Learned estimates of DFT results for known or invented materials:

At the ML-r2SCAN+rVV10 and r2SCAN level, Ag<sub>3</sub>TaTe<sub>2</sub>Se<sub>2</sub> in #35 shows a highest polar LO phonon frequency of 253 cm^-1. According to ML-r2SCAN, Ac<sub>2</sub>RhPt<sub>3</sub>Sn<sub>4</sub> in #115 has a fraction of daylight transmitted by a 10-nm-thick film of 35.3 %. At the ML-r2SCAN level, ZrPa<sub>4</sub>Ag<sub>8</sub>C<sub>3</sub>F<sub>4</sub> in #2 shows a cohesive energy (E<sub>coh</sub>) of 5.20 eV per atom. According to ML-r2SCAN+rVV10, ZnSb in P63/mmc has an unscreened Drude plasma frequency ħω_p of 7.29 eV. At the ML-r2SCAN level, Ga<sub>2</sub>SiO<sub>5</sub> in #58 (temp. 300 K) shows a phonon thermal diffusivity of 1.92 mm²/s. According to ML-r2SCAN, TiNbPAs in #186 has a C12 of 97 GPa. At the ML-r2SCAN+rVV10 level, H<sub>11</sub>W<sub>4</sub>C<sub>4</sub>O in #2 shows a magnetic moment per atom of 0.000 μ_B/atom. According to ML-r2SCAN+rVV10, orthorhombic Ru<sub>4</sub>Si<sub>3</sub>(010)/half-Heusler LiZnN(110), coincidence cell 3 has a dipole-induced potential shift at the interface of 1.82 eV. At the ML-r2SCAN level, Y<sub>5</sub>Mg<sub>2</sub>W<sub>3</sub>N<sub>6</sub> in #12 shows a C12 of 85 GPa. According to ML-r2SCAN+rVV10 shifted to the HSE06 gap, KZnInBr4 in P21/m has a linear absorption coefficient (direct transitions, 589 nm) of 0.0 per μm. According to ML-r2SCAN, Sc<sub>5</sub>Ru<sub>2</sub>In in #140 has an abs. cross section per particle volume (small sphere in water, 700–1350 nm) of 4.91 μm²/μm³. According to ML-r2SCAN, a (12-35)-oriented Na<sub>3</sub>Sc<sub>3</sub>RhO<sub>8</sub> surface in #166 has an energy of filled surface states above the top of the valence band of 0.162 eV. At the ML-r2SCAN+rVV10 level, the (110) surface of BaCaMgSbAs in Cmc21 shows an estimated energy gap at the surface of 1.05 eV. At the ML-r2SCAN+rVV10 level, AgBe2GaSe4 in I-42m shows an E<sub>ZPE</sub> of 41.0 meV atom⁻¹. At the ML-r2SCAN level, CaZr(PO4)2 in I-4m2 shows a binding energy of the hole polaron of 408 meV. At the ML-r2SCAN level, Zr<sub>3</sub>Ta<sub>2</sub>Co<sub>2</sub>Si<sub>2</sub> in #4 shows an energy by which FM order is favored over the best competing order of -6 meV per magnetic atom. According to ML-r2SCAN, BaNiOs9 in R32 has an imaginary dielectric function ε<sub>2</sub> (interband only) at 0.5 eV of 99. According to ML-r2SCAN, Ta<sub>4</sub>NiP in #124 has an imaginary dielectric function ε<sub>2</sub> (interband only) at 1 eV of 36.8. At the ML-r2SCAN shifted to the HSE06 gap level, InBiO<sub>3</sub> in #160 shows a double refraction at long wavelengths of 0.046. At the ML-r2SCAN+U level, BaAl<sub>8</sub>V<sub>4</sub>O<sub>17</sub> in #194 (temp. 300 K) shows a phonon thermal diffusivity of 3.70 mm²/s. At the ML-r2SCAN+U and HSE06 level, HfIn3F9 in Cc shows a magnitude of the hydrostatic piezoelectric coefficient d<sub>h</sub> of 9.94 pC/N. According to ML-r2SCAN, Ba<sub>3</sub>Mg<sub>2</sub>Tl<sub>4</sub>Zn<sub>2</sub> in #164 has an imaginary dielectric function ε<sub>2</sub> (interband only) at 1.25 eV of 29.7. According to ML-r2SCAN, Pu<sub>2</sub>O<sub>2</sub>S in #164 has a largest atomic magnetic moment of 4.4 μB. According to ML-r2SCAN+rVV10 shifted to the HSE06 gap, MgB<sub>14</sub>H<sub>20</sub>O<sub>2</sub> in #43 has an ideal solar conversion efficiency of a 0.5 micron thick PV cell without phonon-assisted absorption of 0.0 %.